Neural-network predictions for real and hypothetical materials (not simulated directly):

amorphous germanium-silicon-selenium-sulfur (8 at.% Ge, 37 at.% Si, 48 at.% Se and 7 at.% S); ML-r2SCAN+rVV10 (remark: a learned potential made the glass); mass density (ρ) 3.31 g/cm^3
amorphous silicon-tellurium-selenium-sulfur (4 at.% Si, 12 at.% Te, 80 at.% Se and 4 at.% S); ML-r2SCAN+rVV10 (remark: a learned potential made the glass); mass density (ρ) 4.26 g/cm^3
amorphous germanium-silicon-selenium (32 at.% Ge, 26 at.% Si and 42 at.% Se); ML-r2SCAN with HSE06's shift (remark: a learned potential made the glass; this method failed a lab check); predicted Tauc optical gap 1.09 eV
amorphous gallium-germanium-silicon-selenium (30 at.% Ga, 10 at.% Ge, 15 at.% Si and 45 at.% Se); ML-r2SCAN+rVV10 (remark: a learned potential made the glass); ΔE_f -0.34 eV atom⁻¹
NbO13SbTi4 (P2/m); ML-r2SCAN+U; electron effective mass 1.11 mₑ
junction between CaZrxSn1−xO3 (x = 0.5) and lanthanum scandate, coherently strained to (001)-oriented GdScO3; an ML model of a dielectric-dependent hybrid + SOC (remark: this method failed a lab check); electron barrier from the first layer into the second layer 0.26 eV
Bi2SbSc (P4/mmm); ML-r2SCAN+rVV10; plasma frequency ω_p 6.62 eV
amorphous Sc14.9Nb9.4Te7.6Y2.8O65.3; ML-r2SCAN+rVV10 (remark: a learned potential made the glass); ΔE_f -2.91 eV atom⁻¹
amorphous Ti21.9Ta9.8O68.3; ML-r2SCAN with HSE06's shift (remark: a learned potential made the glass; this method failed a lab check); predicted Tauc optical gap 4.13 eV
BaHf2O14RaSi4 (P21/c); ML-r2SCAN, quasi-harmonic to first order; r2SCAN-calculated average linear thermal expansivity at T = 300 K 5.1 ppm/K
Sc2AlZn4AgAu2 (P-4m2); ML-DFT-r2SCAN; ΔE_f -0.41 eV atom⁻¹
C14H13O5V (P-1); ML-r2SCAN+rVV10; m_h 12.3 mₑ
BeN2Th(11-3) slab (P21); ML-DFT-r2SCAN; ionization energy 3.71 eV
O8PrRbW2 (P-3m1); ML-DFT-r2SCAN; electron effective mass 1.48 mₑ
cubic ZrRu(110)/rhombohedral gallium oxide (0001); ML-r2SCAN+rVV10 with HSE06 band edges (remark: this method failed a lab check); E_c − E_F at the interface 0.58 eV
Al5Ba5Hf(0001) slab (P-6m2); ML-RPBE; energy of carbon adsorption with the revised Perdew–Burke–Ernzerhof (RPBE) functional 2.68 eV
amorphous Sb43Ag7Se28Te22; ML-r2SCAN+rVV10 (remark: a learned potential made the glass); Young's modulus 23.1 GPa
P4/nmm LaOBr(001) on R3m InGaZnO4(11-20); ML-r2SCAN+rVV10 with HSE06 band edges; hole barrier from the film into the substrate -1.13 eV
junction between lead metastannate and LaxY1−xLuO3 (x = 0.5), coherently strained to (001)-oriented KNbO3; an ML model of a dielectric-dependent hybrid + SOC (remark: this method failed a lab check); electron barrier from the first layer into the second layer 3.44 eV
F10OReSb (Cmmm); ML-r2SCAN+rVV10; shear modulus G 9.5 GPa
InN5Ti3 (P63/mmc), neutral V_{N}, μ_N at the N-rich limit; ML-DFT-r2SCAN; E_f -0.16 eV
C7H6NNaO3Cl2 (I41/amd), (110) surface, from the bulk band edges; ML-DFT-HSE06; ionization energy 6.64 eV
MgMn3Si4O14 (I41/acd); ML-DFT-HSE06; ΔE_f -2.49 eV atom⁻¹
amorphous Si78B22 oxynitride with 24% N; ML-DFT-r2SCAN (remark: a learned potential made the glass); static dielectric constant ε_0 4.48
CFe7HfO32V7 (Fmm2); ML-DFT-r2SCAN; bulk modulus B 151 GPa
CrB on InAlAs2(001); ML-DFT-r2SCAN; specific interface energy γ_i 2.18 J/m²
cubic ErNiSb(110)/cubic potassium hexachloroplatinate (100); ML-r2SCAN+rVV10 with HSE06 band edges (remark: 4f levels left out); hole barrier from the film into the substrate 2.47 eV
Co2Ni3P3 (Pbam); ML-DFT-r2SCAN; plasma frequency ω_p 2.87 eV
La3Pb3Si (Imm2); ML-DFT-r2SCAN; plasma frequency ω_p 2.16 eV
amorphous Nb11Si11Te78; ML-r2SCAN+rVV10 (remark: a learned potential made the glass); mass density (ρ) 5.20 g/cm^3
Co3GaS8Zn2 (R-3m), calculated at 300 K; ML-DFT-r2SCAN; isotopically pure κ_ph 15.6 W/mK
amorphous Ge48Te27Se25; ML-r2SCAN+rVV10 (remark: a learned potential made the glass); mass density (ρ) 5.17 g/cm^3